Estimates, from a fitted model

Columns: ML-estimated C_11 [gigapascals]; ML-estimated Debye temperature [K]; ML-estimated thermal conductivity [W/(m K)]; ML-estimated polycrystalline bulk modulus [GPa]
Mn0.7Cr0.3: 180 450 6.7 126
Bi0.76Al0.24Te2: 61 150 0.64 35.6
CrAlZn2: 140 400 20.3 101
CsRbCl2 (space group Fm-3m): 36 150 1.08 16.4
Ba7Zn3Se10: 68 210 1.01 41.5
AgNi3: 210 340 84 154
NbFePt (space group Im-3m): 320 340 13.3 240
Zr2Ga5: 200 390 25.5 103
Gd2Nb5P: 190 260 8.6 119
AgNi: 190 290 85 135
Ta0.9W0.1: 290 270 41.3 207
Os0.7C0.3: 627 430 23.7 396
Cu0.99Au0.01: 170 340 370 141
Hf2Al2O7: 400 600 3.41 215
CeRe5Rh: 350 230 9.4 250
Ba0.15Ca0.85: 23 190 51 15.5
Co0.92Fe0.08 (space group Fm-3m): 240 440 82 179
TbMnAl: 130 300 3.35 72
HoIn2AsO7: 230 380 2.94 138
HoS3: 120 260 3.32 57
Ta0.61W0.39: 350 280 57 240
FeAg2F5: 73 220 1.20 50
SiIrH: 270 360 11.8 167